Estimated by a model fitted to DFT

According to surrogate r²SCAN+rVV10, a film of cubic ZnS (110) on CaO (100) has a separation work of 0.42 J m-2.
At the surrogate r²SCAN+rVV10 level, Pm-3m ThRh3(110) on P4/nmm AgLaOS(001) (remark: this method failed a lab check: work of separation) shows a separation work of 2.45 J m-2.
According to surrogate r²SCAN+rVV10, a film of NaBr (100) on RbCaF3 (100) has a separation work of 0.38 J m-2.
At the surrogate r²SCAN+rVV10 level, a film of Sr2ZnN2 (001) on BaZnF4 (110) shows a separation work of 1.06 J m-2.
According to surrogate r²SCAN+rVV10, Pm-3m LuMg(110) on Pm-3m TbHg(110) has a separation work of 2.42 J m-2.
According to surrogate r²SCAN+rVV10, Fe (110) bonded to C49-type TiSi2 (111) (remark: this method has passed no lab check, and failed one on pairs that react) has an ideal work of separation (W_sep) of 4 J m-2.
At the surrogate r²SCAN+rVV10 level, P-6m2 MoP(10-10) on C2/m Ni3Sn4(20-1) shows a separation work of 2.03 J m-2.
According to surrogate r²SCAN+rVV10, a film of Ba3SnO (100) on Ca (110) has a separation work of 1.19 J m-2.
According to surrogate r²SCAN+rVV10, a film of hexagonal C (0001) on CuS2 (100) has a separation work of 0.3 J m-2.
According to surrogate r²SCAN+rVV10, a film of ScGe2 (021) on Mo (110) has a separation work of 3.49 J m-2.
According to surrogate r²SCAN+rVV10, a film of Cu2GeTe3 (010) on Bi2Ru2O7 (110) has a separation work of 0.81 J m-2.
According to surrogate r²SCAN+rVV10, a film of fcc Co (110) on tetragonal BaTiO3 (100) (remark: this method failed a lab check: work of separation) has a separation work of 2.04 J m-2.
According to surrogate r²SCAN+rVV10, a film of Pd (100) on ZnSe (110) (remark: this method failed a lab check: work of separation) has a separation work of 1.88 J m-2.
According to surrogate r²SCAN+rVV10, a film of SrHg (110) on CaBr2 (010) (remark: this method failed a lab check: work of separation) has a separation work of 0.38 J m-2.
According to surrogate r²SCAN+rVV10, a film of CoPt (001) on LaRhO3 (100) (remark: this method failed a lab check: work of separation) has a separation work of 3.15 J m-2.
At the surrogate r²SCAN+rVV10 level, P63/mmc Ta2AlC(0001) on P-6m2 TaN(10-11) shows a separation work of 5.15 J m-2.